Every entry in this file is a machine-learned estimate of what the listed functional would return, not a calculated or measured result. Some random noise has been added.

The ML-predicted r2SCAN meta-GGA value of the interfacial segregation energy (energy at the preferred interface site, taking the semiconductor interior as zero) for one Zr atom in an interstitial position at the interface that Si(110) forms with WB (remark: an idealized interface) is -3.0 eV.
The ML-predicted HSE06 hybrid DFT functional places the pairing energy for neutral defects (energy cost of separating the pair) for a Hf-for-La substitution complexed with a C-for-O substitution in A-lanthanum oxide at 3.3 eV.
ML-predicted HSE06 hybrid DFT predicts the binding energy (positive if they attract) (between neutral defects) for a defect pair of a strontium dopant on a gallium site and a lithium dopant on a gallium site (SrGa–LiGa) in 3C-gallium(III) phosphide to be 1.2 eV.
The ML-predicted HSE06 hybrid DFT neutral-interstitial binding energy for the defect in diamond cubic silicon (Fd-3m, #227) made by adding one Ta atom in an interstitial position to a vacancy with four N on neighbouring lattice sites is 0.7 eV.
Evaluating the segregation energy (minimum dopant energy over interface sites minus its energy within the semiconductor) for the Ge-on-Si substitution at the boundary between Si(001) and a film of Zn (remark: an idealized interface) with ML-predicted r2SCAN meta-GGA gives about -0.30 eV.
Density functional theory with ML-predicted HSE06 hybrid DFT puts the binding energy (positive if they attract) (between neutral defects) for a pair made of Cl on a lattice site and Fe on a lattice site (Cl_Si–Fe_Si) in Si at 1.8 eV.
Note on the Fe_i–W_i center in diamond cubic silicon (Fd-3m): complex binding energy (neutral defects, energy released on pairing) with ML-predicted HSE06 hybrid DFT is about 1.2 eV.
Q: What is the ML-predicted r2SCAN meta-GGA dopant segregation energy (positive if the dopant prefers the semiconductor interior to every interface site) for Be substituting for Ge at the buried interface of TaSi₂ (CrSi2 type)-covered Ge(110) (remark: an idealized interface)? A: -0.2 eV.
Turning to a N–vacancy defect pair (N_i–V_S) in cubic zinc monosulfide, the ML-predicted HSE06 hybrid DFT binding energy Eb (positive = bound) for neutral defects amounts to 5.4 eV.
If ML-predicted HSE06 hybrid DFT is used for Cd on Ge's site next to In on Ge's site in diamond-cubic Ge (Fd-3m), the resulting binding energy (positive if they attract) (between neutral defects) is 0.26 eV.
ML-predicted HSE06 hybrid DFT predicts the Eb for neutral defects (positive = bound) for interstitial Co next to interstitial Mn in diamond cubic Si (Fd-3m) to be 1.5 eV.
